Estimates only: a machine-learned model predicted what each named method would give, and no value below is a calculation or measurement. Some random noise has been added.

The predicted segregation energy for an interface between Yb₃Si₅ and Ge (100) containing one sulfur atom in an interstitial position (remark: an idealized interface), using ML-estimated DFT-r2SCAN, is about -1.6 eV.
What does ML-estimated DFT-HSE06 give for the binding energy of the complex (isolated defects minus complex) for neutral defects of a nearest-neighbor Ni_Si–Cu_i pair in zinc-blende SiGe (ordered alloy structure)? 1.67 eV.
The ML-estimated r2SCAN+rVV10 result for the interfacial work of separation (both surfaces relaxed, impurity retained by the one that binds it more strongly) of an interface holding 0.38 ML of nitrogen between Ti (0001) and FeB-structured TiB (210) (remark: this method has passed no lab check, and failed one on pairs that react) is about 4.1 J/m².
ML-estimated r2SCAN+rVV10 predicts the relaxed separation work for Ag (111)/B-terminated aluminium diboride-structured HfB₂ (0001) with an amount of chlorine equivalent to 0.33 ML between film and substrate (remark: this method has passed no lab check, and failed one on pairs that react) to be about 1.0 J/m².
For the interstitial trapping energy of the N_i defect trapped by the vacancy-dopant cluster Bi4V in germanium (Ge) (remark: all defects neutral), ML-estimated DFT-HSE06 yields about 0.71 eV.
For the total vacancy-dopant binding energy of a single In3V defect in Si (remark: all defects neutral), ML-estimated DFT-HSE06 yields about 5.45 eV.
